Surrogate-model predictions

Within ML-r2SCAN, Cl substituting As and migrating via a As vacancy in charge state +1 in GaAs in F-43m (zinc-blende) is found to have a migration energy of 2.59 eV.
Within ML-HSE06, a missing aluminum atom beside lithium replacing an aluminum atom in α-Al2O3 (remark: shallow levels aren't counted) is found to have a transition level above valence band (-2/-3) of 2.15 eV.
The S_O-Zn_Be complex in wurtzite BeO in P63mc was studied in estimated HSE06, where its binding energy for all-neutral constituents equals 0.39 eV.
Within ML-estimated HSE06, the Ti_Si-Mn_i complex in β-Si3N4 is found to have a complex binding energy, Ti_Si(0) + Mn_i(+3) → Ti_Si–Mn_i(+3) of 0.35 eV.
The Ge_Ga-As_i pair in CuAu-type InGaAs2 (an ordered alloy) was studied in surrogate HSE06, where its neutral-state association energy equals 0.01 eV.
Within ML-predicted HSE06, an interstitial Li atom directly beside Nb occupying one Si site in α-quartz SiO2 is found to have a binding energy (positive if they attract) (between neutral defects) of 3.11 eV.
Br on O's site next to Nb on Zn's site in wurtzite ZnO in P63mc was studied in ML-predicted HSE06, where its stabilization energy of the pair in Br_O(+1) + Nb_Zn(+2) → Br_O–Nb_Zn(+3) equals -1.07 eV.
A Fe interstitial beside Sr at a La site in A-La2O3 was studied in estimated HSE06, where its binding energy of the complex formed via Sr_La(-1) + Fe_i(-2) → Sr_La–Fe_i(-3) equals 0.02 eV.
Mobile interstitial Ta carrying total charge -1 in SiGe in F-43m (ordered zinc-blende) was studied in estimated r2SCAN, where its energy barrier for diffusion (excluding formation) equals 2.03 eV.
A complex of substitutional B on the Hf sublattice and a Ba_Hf substitution in monoclinic HfO2 was studied in ML-HSE06, where its energy lowering upon pairing, B_Hf(-1) + Ba_Hf(-2) → B_Hf–Ba_Hf(-3) equals 0.98 eV.
Substitutional La on the Sc site adjacent to the P_O substitutional defect in cubic Sc2O3 in Ia-3 was studied in estimated HSE06, where its complex binding energy with E_F at the conduction band's bottom equals 0.22 eV.
Within estimated HSE06, Ca at a site normally held by La and N at a site normally held by O side by side in rhombohedral LaAlO3 in R-3c is found to have a binding energy for E_F pinned at the valence band's top of 0.94 eV.
One O atom in an interstitial position in the first coordination shell of Ge on the C sublattice in diamond (C) was studied in surrogate HSE06, where its binding energy (positive if they attract) (Ge_C(0) + O_i(0) + h⁺ → Ge_C–O_i(+1)) equals 0.27 eV.
Within ML-predicted HSE06, As substituting for Zr in the first coordination shell of Sc at a site normally held by Zr in zircon, ZrSiO4 is found to have a binding energy with the Fermi level at the valence band's top of 0.07 eV.
Within surrogate HSE06, the 1NN complex of a single O atom replacing Si with an extra F atom between lattice sites in 4H-SiC is found to have a binding energy (positive if they attract) (between neutral defects) of 3.84 eV.
Within ML-HSE06, the nearest-neighbour pair of a vacancy left by a missing O atom and one La atom in place of a host Ge atom in quartz-type GeO2 is found to have a binding energy (positive if they attract) (La_Ge(-1) + v_O(+2) → La_Ge–v_O(+1)) of 3.19 eV.
Within surrogate HSE06, a Ti_W substitution beside substitutional beryllium on the tungsten sublattice in bulk 2H-WS2 is found to have a binding energy of the neutral pair of 0.54 eV.
An empty Zr lattice site immediately neighbouring substitutional La on the Zr site in monoclinic ZrO2 was studied in ML-estimated HSE06 (remark: shallow levels aren't counted), where its ε(-1/-3) above the valence band maximum equals 2.13 eV.
Within ML-HSE06, mobile interstitial Cu [0] in hafnon, HfSiO4 is found to have a migration barrier of 0.19 eV.
The nearest-neighbour configuration of an extra O atom between lattice sites and Zn occupying one Hf site in HfZrO4 in Pc (an ordered alloy) was studied in surrogate HSE06, where its reaction energy gain for Zn_Hf(-2) + O_i(0) → Zn_Hf–O_i(-2) equals 0.55 eV.
Within ML-HSE06, a nearest-neighbor pair of P on the Mo site and a Fe_Mo substitution in 2H-MoS2 in P63/mmc is found to have a binding energy of the neutral pair of -0.02 eV.
One H atom in an interstitial position with one B atom in place of a host Ce atom as its nearest neighbour in ceria (CeO2) in Fm-3m was studied in estimated HSE06, where its fixed-charge binding energy (q = +2) equals 1.01 eV.
The Ni_Cu-Te_O pair in cuprite Cu2O was studied in ML-HSE06, where its binding energy (positive if they attract) (Ni_Cu(0) + Te_O(0) → Ni_Cu–Te_O(0)) equals 0.47 eV.
As on N's site next to Cl on N's site in wurtzite GaN was studied in ML-HSE06 (remark: shallow levels aren't counted), where its transition level above valence band (+2/0) equals 2.99 eV.